Output of a DFT surrogate for materials that may not exist:

| crystal | space group | theory | elastic stiffness constant C13 [GPa] |
|---|---|---|---|
| FeBPS4(SH)2 | P3221 | ML-r²SCAN+U | 11 |